Machine-learning estimates, not calculations

tetragonal molybdenum disilicide (110) grown on monoclinic titanium monoxide (20$\bar{1}$)
functional: ML-r2SCAN+rVV10
work of separation: 2.66 J m-2

body-centered tetragonal indium(001) grown on tetragonal CoPt(101)
functional: ML-r2SCAN+rVV10
work of separation: 2.41 J m-2

calcium(001) bonded to molybdenum disilicide (001) (molybdenum disilicide type)
functional: ML-r2SCAN+rVV10
remark: this method has passed no lab check, and failed one on pairs that react
work of separation: 2.49 J m-2

tetragonal niobium phosphide (103) grown on rhombohedral SmSI(0001)
functional: ML-r2SCAN+rVV10
remark: this method failed a lab check: work of separation
work of separation: 0.27 J m-2

hexagonal Mo$_{2}$GaC(0001) grown on cubic ceria(110)
functional: ML-r2SCAN+rVV10
remark: this method failed a lab check: work of separation
work of separation: 2.66 J m-2

α2-Ti$_{3}$Al(0001) grown on tetragonal silver aluminum sulfide (103)
functional: ML-r2SCAN+rVV10
remark: this method failed a lab check: work of separation
work of separation: 2.54 J m-2

monoclinic molybdenum dioxide (10$\bar{1}$) grown on orthorhombic CaAg(001)
functional: ML-r2SCAN+rVV10
work of separation: 1.81 J m-2

tetragonal niobium tetratelluride (110) grown on β-K$_{2}$SO$_{4}$(001)
functional: ML-r2SCAN+rVV10
remark: this method failed a lab check: work of separation
work of separation: 0.19 J m-2

hexagonal thulium(0001) grown on cubic barium selenide (100)
functional: ML-r2SCAN+rVV10
remark: this method failed a lab check: work of separation
work of separation: 0.94 J m-2

marcasite-type copper diselenide (001) grown on tetragonal Cr$_{5}$B$_{3}$(112)
functional: ML-r2SCAN+rVV10
work of separation: 3.64 J m-2

tantalum nitride (11$\bar{2}$0) [P$\bar{6}$m2] grown on β-TeO$_{3}$(01$\bar{1}$2)
functional: ML-r2SCAN+rVV10
remark: this method failed a lab check: work of separation
work of separation: 5.78 J m-2

cubic lithium selenide (111) grown on cubic rubidium oxide (111)
functional: ML-r2SCAN+rVV10
work of separation: 0.59 J m-2

titanium aluminide (101) bonded to Ta-terminated tantalum nitride (0001) (ε-TaN structure)
functional: ML-r2SCAN+rVV10
remark: this method has passed no lab check, and failed one on pairs that react
work of separation: 4.94 J m-2

rock-salt neodymium monotelluride (100) grown on tetragonal niobium phosphide (103)
functional: ML-r2SCAN+rVV10
work of separation: 1.5 J m-2

δ-Ni$_{2}$Si(001) grown on scheelite-type CaZnF$_{4}$(001)
functional: ML-r2SCAN+rVV10
remark: this method failed a lab check: work of separation
work of separation: 0.64 J m-2

hexagonal iron monostannide (20$\bar{2}$1) grown on cubic gallium phosphide (110)
functional: ML-r2SCAN+rVV10
remark: this method failed a lab check: work of separation
work of separation: 1.21 J m-2